Estimates, from a fitted model

For each compound: ML-estimated band gap E_g [eV]; ML-estimated thermal conductivity [W/(m K)]; ML-estimated T_m [K]
Os0.9Gd0.1SbS, 0.93 4.99 1647
CuAl0.28Ga0.72Te2, 1.45 3.86 1121
Ce3OsO7, 1.26 2.48 2186
EuCdTeS4 (Ama2), 1.79 1.01 1055
Ba0.25Ca0.75MnH3N3, 1.85 3.15 949
Li0.8Na0.2I, 5.74 0.74 737
La2.96Y0.04GaCuSe7, 1.87 0.82 1474
In0.1Ga0.7As0.9P0.3, 1.23 2.48 1086
KTbTe3.5Sn0.5, 0.88 0.60 1129
MnTc2Br10, 1.63 1.02 637
LiSb(PO3)2, 4.19 2.55 845
SnAlB0.95N0.05O4, 3.60 3.47 1304
VCoPb2O6 (P4mm), 1.80 1.40 1221
BaZn(IO3)4, 4.08 0.93 824
ordered Li1.5K0.5O, 5.29 4.67 1228
H6C20Se2N2F12 (Ibam), 2.88 1.83 480
Cs2PbI4.3Cl1.7, 1.70 0.288 747
LiBe0.15Mg0.85P, 2.26 5.1 1529
Rb0.99K0.01Br, 7.05 2.39 950
Mg3Be2Cd3Si3S14, 3.71 1.74 1346
InAs0.91P0.09, 0.45 10.9 1135
La3Hf5Al15O37, 6.18 3.31 2106
Mn3CuO5, 1.35 3.60 1567
Tl4Sn3ICl13, 2.81 0.373 551
Ga1.6Cu0.2S2.8, 2.56 3.02 1329
Cs2MnGeSe4, 2.13 0.76 1049
V2GeO7, 2.68 4.24 1019
Dy0.85Sb0.15Cl3, 4.42 0.74 861
Ga0.6B0.4P, 2.10 30.8 1597
CuAlTe2Se6, 1.19 0.99 744
Ga4HgSb4S, 0.59 2.41 943
K2Pd0.98Cu0.02Cl4 (P4/mmm), 1.84 1.35 743